Machine-learning estimates for possibly hypothetical materials (not simulated directly):

calcium zirconate/LaAl0.25In0.75O3 heterojunction, (001) orientation, at the in-plane lattice constant of PrScO3 by an ML model of a dielectric-dependent hybrid with spin–orbit coupling (remark: this method failed a lab check) => barrier height for holes going from CaZrO3 to LaAl0.25In0.75O3 -0.71 eV
YMn4P2 (P-4m2, no. 115) by ML-r2SCAN meta-GGA => B0 84 GPa
amorphous SiO2/HfO2 with a mixed-oxide dipole layer (75% Ga, 25% In) by ML-r2SCAN meta-GGA (remark: a learned potential made the glass; this method failed a lab check; the HfO2 is largely crystalline) => change in threshold voltage 0.047 V
Sr6RhIr (C2/m, no. 12), neutral strontium vacancy, strontium chemical potential at its upper limit by ML-r2SCAN meta-GGA => defect formation enthalpy ΔHf 1.67 eV
amorphous antimony-tellurium-selenium (24 at.% Sb, 20 at.% Te and 56 at.% Se) by ML-r²SCAN+rVV10 (remark: a learned potential made the glass) => ΔEf -0.06 eV per atom
Ni3InSnSe2 (R-3m) by ML-r²SCAN+rVV10 => B0 87 GPa
CsSeS (C2/c, no. 15) by ML-r2SCAN meta-GGA => r2SCAN-BTE orientationally averaged lattice thermal conductivity at room temperature in the isotopically pure limit 0.47 W/m-K
Zn(0001) on LiF(001) (rock salt structure) by ML-r²SCAN+rVV10 with HSE06 band edges => electron Schottky barrier 5.94 eV
NbPdZn2 (P4mm), (101) surface by an ML model of the study of adsorption in HSE06+D4 (starting from r²SCAN's structures) => HSE06-D4 Ead of S -2.79 eV
TlSmF4(100) slab (Pnma, no. 62) by ML-r2SCAN meta-GGA (remark: 4f levels left out) => ionization potential (IP) 6.15 eV
C24H34N2O12(-112) slab (P-1, no. 2) by ML-r2SCAN meta-GGA => surface energy σ 0.12 J m-2
amorphous B:H (35 at.% H, mass density 2.332 g cm⁻³) by ML-r²SCAN+rVV10 (remark: a learned potential made the glass) => elastic modulus (E) 342 GPa
amorphous SiO2/HfO2 with a mixed-oxide dipole layer (75% Pm, 25% Ti) by ML-r2SCAN meta-GGA (remark: a learned potential made the glass; this method failed a lab check; the HfO2 is largely crystalline) => change in threshold voltage -0.407 V
As2Rh5Sn3 (C2/c) by ML-r2SCAN meta-GGA => predicted energy gap 0.00 eV
BaWO4 (P2/c, no. 13), barium vacancy hopping, ion charge: 2, path: the easiest by ML-HSE06 on a learned potential's paths => migration energy barrier 1.25 eV
Th2S3F2 (Ia-3d, no. 230) by ML-r²SCAN+rVV10 => B0 111 GPa